RbSb3F6 (Amm2) was studied in ML-DFT (r2SCAN), where its mean electron mass equals 0.8 electron masses. Within ML-DFT (r2SCAN), CsNaSiF6 (P312) is found to have a mean electron mass of 0.6 electron masses. Within ML-r2SCAN+rVV10, Cs2HgTeSe (P2_1/m) is found to have a mean electron mass of 0.3 electron masses. Zr(HPO3)2 (P-3) was studied in ML-r2SCAN+rVV10, where its mean electron mass equals 1.6 electron masses. Rb3ScV2S6 (P1) was studied in ML-r2SCAN+rVV10, where its mean electron mass equals 7 electron masses. Ca2ZnSnF8 (P2/m) was studied in ML-DFT (r2SCAN), where its mean electron mass equals 1.0 electron masses. Within ML-r2SCAN+U, Ti2Zr2O7 (P1) is found to have a mean electron mass of 5 electron masses. Within ML-DFT (r2SCAN), CuMgTi(PO4)3 (R3c) is found to have a mean electron mass of 13 electron masses. Within ML-r2SCAN+rVV10, C8H18Br4Si2 (P-1) is found to have a mean electron mass of 1.4 electron masses. Within ML-r2SCAN+rVV10, Al2SeS2 (P3m1) is found to have a mean electron mass of 0.4 electron masses. Within ML-r2SCAN+rVV10, C20H16Cl2O (P-1) is found to have a mean electron mass of 7 electron masses. NH4(H3PO4)(H2PO4) (P2_1/c) was studied in ML-r2SCAN+rVV10, where its mean electron mass equals 0.6 electron masses. Within ML-r2SCAN+U, Ru15O20Br6 (Fm-3m) is found to have a mean electron mass of 6 electron masses. Within ML-r2SCAN+rVV10, NpSnBr6 (C2/m) is found to have a mean electron mass of 8 electron masses. Within ML-r2SCAN+rVV10, C10H10RhSbF4N4S (P2_12_12) is found to have a mean electron mass of 5 electron masses. Within ML-DFT (r2SCAN), Zn3Be2O5 (Pna2_1) is found to have a mean electron mass of 0.4 electron masses.